Estimates for ideal, clean interfaces

Compound; Method; Remark; Work of separation [J/m²]
film of CaGeN₂(110) on GeSb₂Te₄(0001); estimated r2SCAN+rVV10; -; 0.37
R-3c Zr3O(10-11) on Pm-3m ScPd3(100); estimated r2SCAN+rVV10; -; 3.85
P63mc AlN(10-10) on P21/c Ba2Bi2O5(100); estimated r2SCAN+rVV10; -; 1.16
film of Ru(101̄0) on ThO₂(111); estimated r2SCAN+rVV10; this method failed a lab check: work of separation; 1.57